Task: estimate the ML-r²SCAN+U result for NaLi2CrF6 in R3 (remark: without LO-TO splitting).
Answer: highest zone-center phonon 583 cm-1

Task: estimate the ML-r²SCAN+rVV10 result for C8H20F2O2Sn in Aea2.
Answer: hole mass 5.4 m_e

Q: What does ML-r²SCAN with HSE06 band edges give for a ZrVSi contact to diamond(111) (remark: this method failed a lab check)?
A: The electron barrier is 4.06 eV.

Task: estimate the ML-r2SCAN result for Be2GeTiAs4(101) surface in I-4.
Answer: surface energy 0.92 J/m2

Task: estimate the ML-r²SCAN with HSE06 band edges result for a Pr_Cr center in Pr2Cr3O12 in P21/c (remark: further charges may be stable; 4f levels left out).
Answer: transition level above valence band (0/-1) 2.35 eV

Q: What does ML-r²SCAN with HSE06 band edges give for a Li_Cd center in Cd3Zr2O7 in Cmc21 (remark: further charges may be stable)?
A: The transition level above valence band (0/-1) is 0.81 eV.

Q: What does ML-HSEsol give for CdSb2Se4 in Fd-3m?
A: The predicted band gap is 0.83 eV.

Q: What does ML-r2SCAN give for a neutral V_Cu center in Cu7SnS8 in F-43m (Cu-rich limit)?
A: The formation energy is 1.41 eV.

Task: estimate the ML-HSE06 result for an Al_Zn center in Zn2BeO3 in Imm2 (remark: further charges may be stable).
Answer: transition level above valence band (+1/0) 3.55 eV

Task: estimate the ML-r²SCAN+rVV10 result for glassy Zr0.55La0.3Ti0.15Ox (remark: a learned potential made the glass).
Answer: Young's modulus 114 GPa

Q: What does ML-r2SCAN give for a neutral V_N center in NiZrWN4 in Imma (N-rich limit)?
A: The formation energy is 1.77 eV.

Q: What does ML-HSE06 give for Li26GaNb7O32 in P1?
A: The predicted band gap is 5.26 eV.

Q: What does ML-PBEsol give for the (001) surface of Zr3Nb2CrAs3 in I4/mmm?
A: The work function is 3.04 eV.

Task: estimate the ML-r²SCAN+rVV10 result for Mo(110) on CoSi2(110) (fluorite structure) (remark: this method failed a lab check).
Answer: work of separation 4.69 J/m²

Task: estimate the ML-r2SCAN result for LaMg6ScZn6 in C2/c.
Answer: shear modulus 40.1 GPa

Q: What does ML-r²SCAN+rVV10 give for the dilute limit of Zn doping in Sb in R-3m?
A: The heat of solution from its element is 0.57 eV.